Within ML-r2SCAN+rVV10, hexagonal Pt2B(0001) on hexagonal MoS2(0001) (remark: this method failed a lab check) is found to have an interface separation energy of 1.16 J m-2. 4H-SiC(000-1) with a Hf overlayer was studied in ML-r2SCAN meta-GGA, where its interfacial energy equals -0.47 J m-2. the CdMgS (Cd content 43.75%)–In0.6875Ga0.3125As0.125P0.875 heterointerface grown on InP(001) was studied in ML-HSE06 with spin–orbit coupling (remark: this method failed a lab check), where its CBM of the second layer relative to the first layer equals -0.35 eV. A (100)-oriented surface of Er5Mg24 (I-43m, no. 217) was studied in ML-r2SCAN meta-GGA, where its surface energy γ equals 0.91 J m-2. LiGa2I3 (P21/m) was studied in ML-r2SCAN meta-GGA, where its optical dielectric constant calculated with r2SCAN equals 6.36. hexagonal YSF(10-10) on top of rhombohedral RbDyS2(11-20), fit 2 was studied in ML-r2SCAN+rVV10 with HSE06 band edges (remark: 4f levels left out), where its VBM of the film relative to the substrate equals -0.81 eV. NaGeNbO5 (Pna21, no. 33) was studied in ML-DD-r2SCANH with spin-orbit coupling, where its predicted band gap Eg equals 6.29 eV. Within ML-r2SCAN with HSE06 band edges, ZnO(10-10) with a MoN overlayer (remark: this method failed a lab check) is found to have a barrier height ΦBn of 0.16 eV. Os in contact with ZrO2, with 7 interfacial O atoms per nm² was studied in ML-r2SCAN meta-GGA (remark: a learned potential made the glass), where its ideal work of separation with unrelaxed surfaces equals 1.95 J m-2. Be6ZnCd2HgSe10 (P21/c, no. 14) was studied in ML-r2SCAN meta-GGA, where its optical dielectric constant calculated with r2SCAN equals 6.24. monoclinic InTaO4(010) on top of orthorhombic FeP2(010) was studied in ML-r2SCAN+rVV10 with HSE06 band edges, where its VBM of the film relative to the substrate equals -2.44 eV. Within ML-r2SCAN meta-GGA, PtGa2SiS6 (Pmn21, no. 31) is found to have a modulus of rigidity of 17.9 GPa. Within ML-r2SCAN meta-GGA, Sc3Nb28Cu2Ag2 (Pmmn, no. 59) is found to have a formation enthalpy of 0.03 eV per atom. Within ML-r2SCAN+rVV10 with HSE06 band edges, tetragonal BaTe2(112) with an orthorhombic Fe3C(110) overlayer (remark: this method failed a lab check) is found to have a barrier height ΦBn of 0.68 eV. Within ML-HSE06 hybrid DFT, Ac3AlVS7 (P63, no. 173) is found to have a predicted band gap Eg of 2.74 eV. Within ML-r2SCAN+rVV10, In(101) on B-ended TiB2(0001) (remark: this method failed a lab check) is found to have a work of interfacial separation per unit area of 2.42 J m-2. The (Fr_Pd + Pd_Fr) defect complex in FrPdTe (C2/m, no. 12) (charge: 0) was studied in ML-r2SCAN meta-GGA, where its formation energy of a pair of neighbouring anti-site defects equals 2.82 eV. Within ML-optB86b-vdW, Sc5PS5 (C2/m, no. 12) is found to have a formation enthalpy of -2.03 eV per atom. Within ML-r2SCAN+rVV10, Cs2Mg3Te4 (Ibam, no. 72) (temperature: 300) is found to have a κL (avg., isotopically pure, 300 K, r2SCAN-BTE) of 0.81 W m-1 K-1. Cl on Se's site in Ta2Pd3Se8 (Pbam) was studied in ML-HSE06 hybrid DFT (remark: further charges may be stable), where its E(+1/0) - E_VBM equals 0.90 eV. Within ML-r2SCAN meta-GGA, Sr2HfTiN4 (Pmn21, no. 31) is found to have an effective mass of electrons of 0.81 m_e. amorphous As30Ge7Te43Se20 was studied in ML-r2SCAN+D3 (remark: a learned potential made the glass), where its predicted Eg excluding tail states equals 1.18 eV. A (001)-oriented surface of Co2Ni2Rh (C2/m, no. 12) was studied in ML-r2SCAN meta-GGA, where its work function equals 4.59 eV. Within ML-r2SCAN+rVV10 with HSE06 band edges, a HfSiS contact to single-layer PtSe2 (remark: this method failed a lab check) is found to have a barrier height ΦBn of 0.76 eV. A (101)-oriented surface of TlSrVO4 (Pnma, no. 62) was studied in ML-r2SCAN+rVV10, where its VBM depth below vacuum equals 5.72 eV. Ru on In's site in InGaP2 (P-4m2) was studied in ML-r2SCAN with HSE06 band edges (remark: further charges may be stable), where its E(+1/0) - E_VBM equals 0.58 eV. Within ML-r2SCAN+rVV10, P3H31C17N6Cl4O5 (Amm2) is found to have an effective mass of holes of 7.7 m_e. BaPtGeC6 (P312, no. 149) was studied in ML-r2SCAN meta-GGA (remark: without LO-TO splitting), where its highest Γ-point phonon frequency equals 1925 cm^-1. Within ML-r2SCAN meta-GGA, CrAu8 (I4/mmm, no. 139) is found to have a bulk elastic modulus of 147 GPa. Within ML-r2SCAN+rVV10, NbIr2Te6 (C2/m, no. 12) is found to have a modulus of rigidity of 36.1 GPa. Within ML-r2SCAN meta-GGA, amorphous Ni–Mo–Co (41 at.% Ni, 33 at.% Mo and 26 at.% Co) (remark: a learned potential made the glass) is found to have a ρ of 9.57 g/cc. NaNd2Sc7C7 (P-6m2, no. 187) was studied in ML-r2SCAN meta-GGA, where its bulk elastic modulus equals 86 GPa.